* triclinic Mn$_{9}$Bi$_{3}$B$_{4}$As$_{8}$O$_{36}$ (P$\bar{1}$): ML-HSE06 predicted band gap 3.65 eV